# Machine-learning estimates for possibly hypothetical materials

We ran ML-DFT (r2SCAN) on La5Hg2Pd2Sn2(051) surface (Imm2) and found that its surface energy per unit area is 0.9 J/m². We ran ML-r2SCAN+rVV10 with HSE06 band edges on the Ta(110)/Y2O3(110) interface and found that its n-SBH is 1.5 eV. When Ho3CuPbS7 (P63) is calculated with ML-hybrid DFT (HSE06), the ε_inf is 7.5. When a nitrogen substitutional on oxygen in SnP2O6 (Pbca) is calculated with ML-r2SCAN with HSE06 band edges (remark: further charges may be stable), the acceptor ionization energy (0/−1) is 1.3 eV. When Li5Mn3Ni3F17 (R-3) is calculated with ML-hybrid DFT (HSE06), the predicted energy band gap is 5.0 eV. We ran ML-r2SCAN+rVV10 with HSE06 band edges on SrS2(112) covered by PbTe(100) and found that its valence band discontinuity ΔEv (positive if higher in PbTe) is 0.2 eV. We ran ML-DFT (r2SCAN) on amorphous B42Al41Si17 oxynitride with 13% N (remark: a learned potential made the glass) and found that its total dielectric constant (electronic + ionic) is 5.8. When CuPtO3 (C2/m) is calculated with ML-r2SCAN+U, the hole effective mass mh* is 3 m_0. We ran ML-DFT (r2SCAN) on Li2Gd2ZnGeH4O9 (P21/c) and found that its electron effective mass is 0.5 m_0. We ran ML-hybrid DFT (HSE06) on Li on Zn's site in Zn4TeSe3 (R3m) (remark: further charges may be stable) and found that its acceptor ionization energy (0/−1) is 0.1 eV. We ran ML-r2SCAN+rVV10 on Bi2In4S9(001)/PdSi(111) (remark: this method failed a lab check) and found that its separation work is 1.4 J/m². When the β-Ga1.25Al0.75O3/β-Al0.25In0.25Ga1.5O3 interface, pseudomorphic on β-AlGaO3(001) is calculated with an ML model of a dielectric-dependent hybrid + SOC (remark: this method failed a lab check), the valence band discontinuity ΔEv (positive if higher in β-Al0.75Ga1.25O3) is -0.1 eV.